Surrogate-model predictions

At the estimated HSE06 hybrid DFT level, the aluminum-nitrogen pair (Al_Mo–N_S) in 2H-MoS₂ [P6₃/mmc] shows a binding energy (positive if they attract) (Al_Mo(-1) + N_S(-1) → Al_Mo–N_S(-2)) of -0.07 eV.